Neural-network predictions for possibly hypothetical materials.

| Crystal | Space group | Case | Theory | Defect's deepest level, from the nearer band edge [eV] |
|---|---|---|---|---|
| ZrP2O5 | C2/c | Si on P's site | ML-r²SCAN, against HSE06's band edges | 1.50 |
| ordered AlSb0.125As0.875 | F-43m | beryllium-on-aluminum substitution | ML-r²SCAN, against HSE06's band edges | 0.260 |
| ordered ZnTe0.25S0.75 | R3m | interstitial magnesium | ML-r²SCAN, against HSE06's band edges | 0.365 |
| Br36 Mg6 Pd5 Zr1 | C2 | lithium-on-magnesium substitution | ML-r²SCAN+rVV10, against HSE06's band edges | 0.78 |
| CdZn15O16 | Cm | Li on Zn's site | ML-r²SCAN, against HSE06's band edges | 0.430 |
| ordered In0.5Ga0.5Se0.5S0.5 | I212121 | indium-on-gallium antisite defect | ML-r²SCAN, against HSE06's band edges | 0.401 |
| Be1 S2 Zn1 | Pca21 | phosphorus-on-sulfur substitution | ML-r²SCAN, against HSE06's band edges | 1.24 |
| K2 Pd1 Sb2 | Cmcm | interstitial hydrogen | ML-r²SCAN, against HSE06's band edges | 0.338 |
| Cu2 Ge7 O16 | P-4b2 | native copper interstitial | ML-r²SCAN, against HSE06's band edges | 1.36 |
| MgCdSe2 | P-4m2 | Li on Mg's site | ML-r²SCAN+rVV10, against HSE06's band edges | 0.53 |
| Cu2 Ge1 S1 Te3 Zn1 | Cm | interstitial iron | ML-r²SCAN+rVV10, against HSE06's band edges | 0.164 |
| CdBe2Se3 | Fdd2 | interstitial Na | ML-r²SCAN, against HSE06's band edges | 0.428 |